formula	space group	functional	remark	maximum zone-center phonon frequency (no LO-TO splitting) [cm-1]
Ag2Mg3Te4	P-43m, No. 215	ML-r2SCAN+rVV10	without LO-TO splitting	271
Ag2BAlTe4	I-42m, No. 121	ML-r2SCAN+rVV10	without LO-TO splitting	494